Ba$_2$(C$_2$S$_4$)Cl$_2$ (C2/m) by ML-DFT-HSE06 → high-frequency dielectric constant 3.66